| Formula | Space group | Case | Functional | Ionization potential [eV] |
|---|---|---|---|---|
| GaAlO3 | I4_1/a | (110)-oriented surface | ML-r2SCAN | 7.06 |
| scandium orthoborate | Pnma | (011)-oriented surface | ML-r²SCAN+rVV10 | 7.19 |